Machine-learning estimates.

compound  symmetry  method  bulk modulus (K) [GPa]
ordered Hg0.5Cd0.5I2  P2/m, No. 10  ML-r2SCAN  13
V25Ga3Ge2  P3m1  ML-r2SCAN  172
UO2  Fm-3m  ML-r2SCAN  208
Sc4Ga3Ge  Imm2, No. 44  ML-r2SCAN  86
CuAgF5  Immm, No. 71  ML-r2SCAN+U  50
Ca6Ga2N  Fm-3m  ML-r2SCAN  37
Sc5Si2S2  Cmce, No. 64  ML-r2SCAN  93
TiSeCu4  P3m1  ML-r2SCAN  107
Hf2Fe18Pd5W2  P-4m2, No. 115  ML-r2SCAN  177
Sr2LaYSe4  P2/m, No. 10  ML-r2SCAN+rVV10  62
DySb3B2  P6/mmm, No. 191  ML-r2SCAN  73
La3ScO6  R-3, No. 148  ML-r2SCAN  125
Zn9Ga6Ni3Ge2Pt  P-3m1, No. 164  ML-r2SCAN  101
LiNbO3 (LN)  P213, No. 198  ML-r2SCAN  96
BaCo4GaO7  P1  ML-r2SCAN+U  119
CoAu3Te2  Imm2  ML-r2SCAN+rVV10  56
RuIrSb6  C2/m, No. 12  ML-r2SCAN  101
Sr2Ni3PtSb4  P-4m2, No. 115  ML-r2SCAN  88
Sr6GeAsN2  Pmn21, No. 31  ML-r2SCAN  44
Ti2NbP  P4/mmm, No. 123  ML-r2SCAN  167
LuP3O9 (lutetium metaphosphate)  Cc, No. 9  ML-r2SCAN  34
NaAl4O8  F-43m, No. 216  ML-r2SCAN  138
Sc8InSb5  I-4  ML-r2SCAN  75
BaAgCuSiTe4  I-4, No. 82  ML-r2SCAN  36
Np2S5  C2/c, No. 15  ML-r2SCAN  63
Mg4Zn6Fe5Mo5O30  P-1  ML-r2SCAN+U  146
Ca2Cd3Ag  Fd-3m  ML-r2SCAN  46
Mg3Al2Ga4  C2/m, No. 12  ML-r2SCAN  58
CeTiAlV2Cu2O9  P2, No. 3  ML-r2SCAN+U  170
SrHfSn3As2O6  Pmc21, No. 26  ML-r2SCAN+rVV10  51
Al2GaB26As28N  I-42d, No. 122  ML-r2SCAN  139
ScCoPdGa  F-43m, No. 216  ML-r2SCAN  137